KRbBi2Se4 (No. 10) by ML-G0W0 with spin-orbit coupling => estimated band gap 1.5 eV
Mo2O3(AsO4)2 (P4/mmm), at 300 K by ML-r²SCAN => κ_lat without phonon-isotope scattering 4 W/mK
Au5In6 (No. 12) by ML-r²SCAN => intrinsic resistivity at 300 K 20 micro-ohm cm
La2W3O12 (R3) by ML-r²SCAN => effective hole mass 14 m_e
a-SiO2/a-HfO2 heterostructure with a ternary oxide interlayer of 75 cation% Ho and 25 cation% Y by ML-r²SCAN (remark: a learned potential made the glass; this method failed a lab check; the HfO2 is largely crystalline) => ΔVth -0.35 V
Sr in Co at 700 K by ML-r²SCAN => free energy of solute segregation to grain boundaries -2.0 eV
amorphous Y55W45 oxynitride with 50% N by ML-r²SCAN+rVV10 (remark: a learned potential made the glass) => formation energy per atom -2.3 eV atom⁻¹
Zr3Y2Ga (Fd-3m) by ML-r²SCAN => intrinsic resistivity at 300 K 187 micro-ohm cm